| compound | space group | method | result |
|---|---|---|---|
| film of wurtz-stannite Cu$_{2}$MgSiS$_{4}$ (010) on cubic RbHgF$_{3}$ (110) | - | ML-r2SCAN+rVV10 with HSE06 band edges | ΔE$_{v}$ (film relative to the substrate) 1.3 eV |
| WMo$_{2}$O$_{2}$Se$_{4}$ | P3m1, No. 156 | ML-r2SCAN and r2SCAN+rVV10 | electronic dielectric constant 10 |